Source of all values: a machine-learned model estimating the named method's output, not calculations or measurements. Some random noise has been added.

For interstitial Pt attached to a single BeV defect in diamond cubic Si (Fd-3m) (remark: all defects neutral), the stepwise interstitial binding energy expected from ML-HSE is about 5.2 eV.
Evaluating the binding energy E_b for neutral pair from neutral constituents (> 0 is attractive) for a pair made of Br at the S position and interstitial Fe (Br_S–Fe_i) in 2H-WS2 (P63/mmc, no. 194) with ML-HSE gives -0.1 eV.
When the Zn(0001)/Al-ended Ti₂AlC(0001) (211 MAX structure) junction incorporating 5.3 N atoms per square nanometre (remark: this method has passed no lab check, and failed one on pairs that react) is treated with ML-r2SCAN+rVV10, the relaxed interfacial work of separation is 1.2 J/m².
In the ML-r²SCAN description of the S-on-Ge substitution at an interface site in the V/Ge(110) stack (remark: an idealized interface), the segregation energy (dopant energy at the best interface site minus that inside the semiconductor) is about -3.7 eV.
ML-HSE puts the pairing energy (energy released on pairing) for neutral pair from neutral constituents for La_Si-Nb_i in zinc-blende Si0.5Ge0.5 (No. 216, atomically ordered alloy) at 2.3 eV.
The ML-HSE result for the binding energy of the complex for neutral defects (energy cost of separating the pair) of the (Mg(Ge) + Sb(Ge)) complex in zinc-blende Si0.5Ge0.5 (ordered alloy structure) is about 1.4 eV.
Q: What is the ML-r2SCAN+rVV10 film-substrate work of separation (including relaxation, with the impurity remaining on the surface where it is more stable) for the interface between Pt(111) and Li₂SiO₃(100) (lithium metasilicate structure) containing a sheet density of 1.0e15 S atoms per cm² (remark: this method failed a lab check: a work of adhesion's change between two substrates)? A: 0.4 J/m².
This section concerns Pt on Ge's site next to Sb on Si's site in zinc-blende SiGe (F-43m, an ordered alloy), whose binding energy (positive if they attract) (between neutral defects) in ML-HSE is 0.98 eV.
